# Predictions of a model fitted to DFT for known or invented materials (not calculations)

We ran ML-r²SCAN+U on Ni₂Ca₃O₆ (space group R3̄c, No. 167) and found that its predicted Eg is 1.5 eV. When Pt₂Ag₆Sr (space group P4/mmm, No. 123) is calculated with ML-r2SCAN, the predicted Eg is 0.0 eV. When La₂CaBaB₂O₈ (space group P2₁2₁2, No. 18) is calculated with ML-r2SCAN, the predicted Eg is 4.8 eV. When C₈H₁₆N₂IrO₂ (space group C2/c, No. 15) is calculated with ML-r²SCAN+rVV10, the predicted Eg is 1.3 eV. When Zn₅Ca₃ (space group Fdd2, No. 43) is calculated with ML-r2SCAN, the predicted Eg is 0.0 eV. When Al₄Pd₂RuLa (space group R3̄m, No. 166) is calculated with ML-r2SCAN, the predicted Eg is 0.0 eV. We ran ML-r²SCAN+rVV10 on Ta₃LiO₃ (space group Pm3̄m, No. 221) and found that its predicted Eg is 0.0 eV. We ran ML-r2SCAN on MgSnN₂ (magnesium tin nitride) (space group Pmc2₁, No. 26) and found that its predicted Eg is 1.4 eV.